Estimates for ideal, clean interfaces

At the ML-r2SCAN+rVV10 level, a film of cubic Laves phase NdPt₂(110) on hexagonal TaB₂(0001) shows a separation work of 4.29 J m-2.
According to ML-r2SCAN+rVV10, a film of cubic Laves phase YNi₂(111) on MoSi2-type TaNi₂(001) has a separation work of 3.59 J m-2.
According to ML-r2SCAN+rVV10, P-3m1 Pr2O3(01-11) on Fd-3m Si(111) has a separation work of 1.95 J m-2.
At the ML-r2SCAN+rVV10 level, a film of β′-TaRu(110) on CsCl-type ThTe(111) shows a separation work of 2.88 J m-2.
At the ML-r2SCAN+rVV10 level, a film of rhombohedral GeSb₂Te₄(0001) on orthorhombic KAuO₂(001) shows a separation work of 0.24 J m-2.
At the ML-r2SCAN+rVV10 level, P63/mmc ZrNi3(10-10) on P42/mnm GeO2(101) (remark: this method failed a lab check: work of separation) shows a separation work of 2.83 J m-2.
According to ML-r2SCAN+rVV10, a film of trirutile MgTa₂O₆(100) on tetragonal ThOTe(001) has a separation work of 0.26 J m-2.
At the ML-r2SCAN+rVV10 level, P-6m2 TaN(10-10) on Pnma CuSbS2(001) (remark: this method failed a lab check: work of separation) shows a separation work of 0.66 J m-2.
According to ML-r2SCAN+rVV10, a film of tetragonal PdHg(110) on cubic Nb₃Pt(111) has a separation work of 2.98 J m-2.
According to ML-r2SCAN+rVV10, Pm-3m FeNi3(111) on P6322 BaAl2O4(0001) (remark: this method failed a lab check: work of separation) has a separation work of 1.66 J m-2.
At the ML-r2SCAN+rVV10 level, P6/mmm FeSn(10-10) on F-43m BeTe(110) (remark: this method failed a lab check: work of separation) shows a separation work of 0.69 J m-2.
According to ML-r2SCAN+rVV10, a film of α-Pt₂Si(101) on hexagonal AlB₂(101̄2) has a separation work of 2.66 J m-2.
At the ML-r2SCAN+rVV10 level, a film of tetragonal Ba₂Nb₅O₉(001) on defect chalcopyrite ZnIn₂Te₄(100) (remark: this method failed a lab check: work of separation) shows a separation work of 0.93 J m-2.
According to ML-r2SCAN+rVV10, a film of rhombohedral Ba₂PCl(0001) on monoclinic Y₂SiO₅(111̄) has a separation work of 0.68 J m-2.
According to ML-r2SCAN+rVV10, P4/nmm SrTiN2(001) on Pnma Sb2Se3(100) has a separation work of 0.48 J m-2.
At the ML-r2SCAN+rVV10 level, a film of rhombohedral YOF(011̄2) on orthorhombic Ba₂ZnAs₂(110) shows a separation work of 0.44 J m-2.
According to ML-r2SCAN+rVV10, P4/mmm SrNb4O6(001) on P63/mmc Ti3Al(0001) has a separation work of 2.14 J m-2.
According to ML-r2SCAN+rVV10, a film of cubic LaTe(100) on cubic Mg₂Sn(110) (remark: this method failed a lab check: work of separation) has a separation work of 1.03 J m-2.
According to ML-r2SCAN+rVV10, a film of L12 CuAu₃(100) on cubic Rb₂Se(111) (remark: this method failed a lab check: work of separation) has a separation work of 0.66 J m-2.
At the ML-r2SCAN+rVV10 level, a film of fcc Pd(100) on orthorhombic Ta₅B₆(111) shows a separation work of 4.41 J m-2.
According to ML-r2SCAN+rVV10, I41/amd Sn(100) on P-3m1 MgBr2(0001) (remark: this method failed a lab check: work of separation) has a separation work of 0.25 J m-2.
At the ML-r2SCAN+rVV10 level, a film of hexagonal Dy(0001) on trigonal GeO₂(101̄0) (remark: this method failed a lab check: work of separation) shows a separation work of 4.32 J m-2.
According to ML-r2SCAN+rVV10, a film of rhombohedral NaErS₂(101̄1) on antifluorite Na₂O(111) has a separation work of 0.59 J m-2.
At the ML-r2SCAN+rVV10 level, a film of WC-type ZrTe(112̄0) on trigonal AgScSe₂(101̄2) (remark: this method failed a lab check: work of separation) shows a separation work of 1.16 J m-2.
According to ML-r2SCAN+rVV10, a film of tetragonal GeO₂(100) on hexagonal InGaO₃(0001) has a separation work of 0.35 J m-2.
According to ML-r2SCAN+rVV10, P63/mmc Ti2GaN(10-10) on I4/mmm In(101) has a separation work of 1.52 J m-2.
At the ML-r2SCAN+rVV10 level, a film of hexagonal CuS(0001) on α-Al(111) shows a separation work of 1.62 J m-2.
At the ML-r2SCAN+rVV10 level, a film of cubic TiC(100) on tetragonal TiAl₃(001) shows a separation work of 2.91 J m-2.
At the ML-r2SCAN+rVV10 level, P63/mmc Hf2S(0001) on Pa-3 PdSb2(111) shows a separation work of 3.55 J m-2.
According to ML-r2SCAN+rVV10, a film of CoAl(110) on Si-terminated RuSi(111) (remark: this method has passed no lab check, and failed one on pairs that react) has an ideal work of separation (W_sep) of 3.5 J m-2.
According to ML-r2SCAN+rVV10, a film of L12 NbRh₃(100) on monoclinic InGa₃N₄(010) [wurtzite (11-20)] (remark: this method failed a lab check: work of separation) has a separation work of 4.01 J m-2.
At the ML-r2SCAN+rVV10 level, a film of fluorite-type PrH₂(111) on fluorite-type PtIn₂(111) shows a separation work of 1.32 J m-2.